Predictions of a model fitted to DFT (not simulated directly):

With ML-HSE, we obtain for Na vacancy in RbNa5P2 (Immm) (remark: further charges may be stable) an E(1-/0) - E_VBM of 0.31 eV.
Calculations on interstitial O (O_i) in C4H4O3N2 (P-1, No. 2) with ML-r2SCAN with HSE06 band edges (remark: further charges may be stable) yield an E(1-/0) - E_VBM of 2.50 eV.
Calculations on Zn replacing In (Zn_In) in indium oxide (In2O3) (Ia-3, No. 206) with ML-r2SCAN with HSE06 band edges (remark: further charges may be stable) yield an E(1-/0) - E_VBM of 1.20 eV.
With ML-r2SCAN with HSE06 band edges, we obtain for N on O's site in Ba(ClO3)2·H2O (C2/c) (remark: further charges may be stable) an E(1-/0) - E_VBM of 2.98 eV.
With ML-r2SCAN with HSE06 band edges, we obtain for Sn replacing Bi (Sn_Bi) in strontium bismuth oxide (SrBi2O4) (C2/c, No. 15) (remark: further charges may be stable) an E(1-/0) - E_VBM of 1.99 eV.
With ML-DD-RSH-CAM, we obtain for K vacancy in KYRuH6 (F-43m) (remark: further charges may be stable) an E(1-/0) - E_VBM of 1.75 eV.
With ML-HSE, we obtain for Tm on Ga's site in BiGaTeO6 (P312) (remark: further charges may be stable; 4f levels left out) an E(1-/0) - E_VBM of 3.34 eV.
Calculations on I replacing Se (I_Se) in ordered Cd0.5Zn0.5Se (I-42d, No. 122) with ML-r2SCAN+rVV10 with HSE06 band edges (remark: further charges may be stable) yield an E(1-/0) - E_VBM of 2.28 eV.
With ML-HSE, we obtain for a Co-on-Zn antisite defect (Co_Zn) in aluminum zinc cobalt fluoride (Al6Zn7Co7F54) (P1, No. 1) (remark: further charges may be stable) an E(1-/0) - E_VBM of 3.91 eV.
Calculations on Ni replacing Al (Ni_Al) in lanthanum beryllium aluminum sulfide (La3BeAlS7) (P63, No. 173) with ML-HSE (remark: further charges may be stable) yield an E(1-/0) - E_VBM of 0.11 eV.
Calculations on Al replacing Ge (Al_Ge) in Cu2SrGeS4 (P3221, No. 154) with ML-r2SCAN with HSE06 band edges (remark: further charges may be stable) yield an E(1-/0) - E_VBM of 0.15 eV.
With ML-r2SCAN with HSE06 band edges, we obtain for N replacing O (N_O) in ordered Sn0.6Ge0.4O2 (P21/c, No. 14) (remark: further charges may be stable) an E(1-/0) - E_VBM of 2.41 eV.
Calculations on Li on Cd's site in CdZnS2 (Pmn21) with ML-r2SCAN with HSE06 band edges (remark: further charges may be stable) yield an E(1-/0) - E_VBM of 0.23 eV.
With ML-r2SCAN+rVV10 with HSE06 band edges, we obtain for Li on Mg's site in MgCd4Te5 (I-4m2) (remark: further charges may be stable) an E(1-/0) - E_VBM of 0.08 eV.
Calculations on Fe replacing Sr (Fe_Sr) in feldspar-type Ga2SrSi2O8 with ML-HSE (remark: further charges may be stable) yield an E(1-/0) - E_VBM of 4.58 eV.
Calculations on Br replacing O (Br_O) in calcium magnesium oxide (Ca3MgO4) (Cmmm, No. 65) with ML-HSE (remark: further charges may be stable) yield an E(1-/0) - E_VBM of 5.56 eV.